CoMo₆NiS₈ (101) surface (P1, triclinic) / ML-DFT (r2SCAN) / surface energy per unit area: 0.61 J/m2
CdAlAsSe (Pmn21), (230) surface / ML-r2SCAN+rVV10 / surface energy per unit area: 0.63 J/m2
Ga15AlTe8Se32 (I-4), (100) surface / ML-DFT (r2SCAN) / surface energy per unit area: 0.26 J/m2
BiMnNbO₅ (102̄) surface (P1̄, triclinic) / ML-r2SCAN+U / surface energy per unit area: 0.54 J/m2